At the ML-r2SCAN with HSE06 band edges level, a Sr atom occupying a K lattice site (Sr_K) in KNa2BO3 (Pmmn, #59) (in the growth limit that most favours this defect) (remark: further charges may be stable) shows a defect formation energy E^f for a mid-gap Fermi level of -0.09 eV. At the ML-r2SCAN with HSE06 band edges level, interstitial Bi in CaBi6Te2O14 (Pbam) (in the growth that favours it most) (remark: further charges may be stable) shows a defect formation energy E^f for a mid-gap Fermi level of 2.66 eV. According to an ML model of the study of a defect (r2SCAN, against HSE06's band edges), an interstitial H atom (H_i) in Cd5ZnO6 (C2/m, #12) (remark: further charges may be stable) has a mid-gap defect formation energy in the most favourable chemical-potential limit of -0.45 eV. According to ML-r2SCAN with HSE06 band edges, a Ge atom occupying a Cd lattice site (Ge_Cd) in Cd3ZnS4 (P-43m, #215) (in the growth limit that most favours this defect) (remark: further charges may be stable) has a defect formation energy E^f for a mid-gap Fermi level of 0.58 eV.